Machine-learning estimates, not calculations

Crystal; Space group; System; Method; Remark; Transition level below conduction band (-1/-2) [eV]
α-aluminum oxide; R-3c, No. 167; strontium atom occupying an aluminum lattice site adjacent to a hafnium atom occupying an aluminum lattice site (Sr_Al–Hf_Al); surrogate HSE06; shallow levels aren't counted; 0.42